Estimated by a model fitted to DFT

estimated r2SCAN+rVV10 gives SrPd2(111) on a rhombohedral lanthanum aluminate (0001) substrate (remark: this method failed a lab check: work of separation) a work of separation of 1.42 J m⁻².

estimated r2SCAN+rVV10 gives ditantalum nitride (11-2-1) on a silicon disulfide (100) substrate (remark: this method failed a lab check: work of separation) a work of separation of 0.88 J m⁻².

estimated r2SCAN+rVV10 gives magnesium iodide (01-11) on a lithium chloride (100) substrate a work of separation of 0.22 J m⁻².

estimated r2SCAN+rVV10 predicts that La(111) on ZrC(110) (rock salt structure) (remark: this method has passed no lab check, and failed one on pairs that react) has a work of separation of 3.43 J m⁻².

estimated r2SCAN+rVV10 predicts that Hf5Ge3(10-10) on a silver iodide (110) substrate (remark: this method failed a lab check: work of separation) has a work of separation of 1.76 J m⁻².

estimated r2SCAN+rVV10 gives discandium carbide (0001) on a Ti3AlN(100) substrate a work of separation of 2.51 J m⁻².

estimated r2SCAN+rVV10 gives Pm-3m TaIr3(111) on P63/mmc Ti2InN(0001) a work of separation of 5.79 J m⁻².

estimated r2SCAN+rVV10 gives R32 Ni3S2(10-11) on Im-3m Nb(100) a work of separation of 3.53 J m⁻².